Estimates for ideal, clean interfaces

According to estimated r2SCAN+rVV10, zirconium (101̄0) grown on hafnium dihydride (101) has a work of separation of 2.88 J/m².
At the estimated r2SCAN+rVV10 level, the interface between nickel (111) and iridium oxide (101) (remark: this method has passed no lab check, and failed one on pairs that react) shows a work of separation of 3.09 J/m².
According to estimated r2SCAN+rVV10, Gd₂BiO₂ (101) grown on CuAu (001) has a work of separation of 1.62 J/m².
At the estimated r2SCAN+rVV10 level, HfSiS (001) grown on yttrium monosilicide (111) shows a work of separation of 0.9 J/m².
According to estimated r2SCAN+rVV10, Nb₅N₆ (0001) grown on ditantalum nitride (0001) has a work of separation of 2.92 J/m².
At the estimated r2SCAN+rVV10 level, the interface between zirconium (0001) and baddeleyite-structured zirconia (111) (remark: this method failed a lab check: a work of adhesion's change between two substrates) shows a work of separation of 2.31 J/m².
According to estimated r2SCAN+rVV10, Ti₂AlN (0001) grown on Hf₅Al₃N (0001) has a work of separation of 4.29 J/m².
At the estimated r2SCAN+rVV10 level, SrMg₂Sb₂ (0001) grown on indium phosphide (111)B shows a work of separation of 1.18 J/m².
According to estimated r2SCAN+rVV10, nickel arsenide (101̄0) grown on Ag₃Sn (100) has a work of separation of 1.34 J/m².
According to estimated r2SCAN+rVV10, R-3m Al4C3(0001) on F-43m ZnTe(111)B has a work of separation of 0.22 J/m².
According to estimated r2SCAN+rVV10, yttrium sesquicarbide (100) grown on neodymium disulfide (010) (remark: this method failed a lab check: work of separation) has a work of separation of 2.33 J/m².
According to estimated r2SCAN+rVV10, Mo₂GaC (0001) grown on magnesium indium sulfide (100) (remark: this method failed a lab check: work of separation) has a work of separation of 2.61 J/m².
At the estimated r2SCAN+rVV10 level, Pnma MgB4(101) on R-3m Sr3V2O8(01-12) shows a work of separation of 1.36 J/m².
According to estimated r2SCAN+rVV10, Pm-3m Ni3Si(100) on P63/mmc Tl(10-10) has a work of separation of 2.43 J/m².
According to estimated r2SCAN+rVV10, Pbcn W2C(010) on P42/mnm RuO2(110) has a work of separation of 3.8 J/m².
According to estimated r2SCAN+rVV10, Fm-3m Al(110) on Aem2 Bi2TeO5(100) (remark: this method failed a lab check: work of separation) has a work of separation of 1.06 J/m².
At the estimated r2SCAN+rVV10 level, indium antimonide (111)A grown on sodium sulfide (111) shows a work of separation of 0.7 J/m².
At the estimated r2SCAN+rVV10 level, Fm-3m Cu(111) on P6222 TaGe2(10-10) shows a work of separation of 2.74 J/m².
According to estimated r2SCAN+rVV10, indium (001) grown on holmium monosulfide (100) has a work of separation of 1.08 J/m².
According to estimated r2SCAN+rVV10, the interface between magnesium (0001) and vanadium disilicide (112̄1) (remark: this method has passed no lab check, and failed one on pairs that react) has a work of separation of 1.94 J/m².
At the estimated r2SCAN+rVV10 level, Na₂HgO₂ (001) grown on lead iodide (0001) [4H polytype] shows a work of separation of 0.2 J/m².
According to estimated r2SCAN+rVV10, YMg (111) grown on hafnium ditelluride (0001) has a work of separation of 1.46 J/m².
At the estimated r2SCAN+rVV10 level, TiW (100) [bcc (100)] grown on PdHg (111) shows a work of separation of 3.69 J/m².
At the estimated r2SCAN+rVV10 level, tantalum hemicarbide (011̄1) grown on molybdenum phosphide (101̄0) shows a work of separation of 3.38 J/m².